Estimated by a model fitted to DFT

- Fm-3m Pb(100) deposited on Fm-3m LaBi(100): ML-r2SCAN+rVV10 interface separation energy 0.83 J/m²
- P63/mmc Re(10-10) deposited on Fd-3m TiW(100) [bcc (100)]: ML-r2SCAN+rVV10 interface separation energy 4.94 J/m²
- Imm2 Cu2GeTe3(010) deposited on Fm-3m Rb2PtCl6(100): ML-r2SCAN+rVV10 (remark: this method failed a lab check: work of separation) interface separation energy 0.17 J/m²
- P42/nmc ZrO2(100) on Immm CsS(101): ML-r2SCAN+rVV10 interface separation energy 0.92 J/m²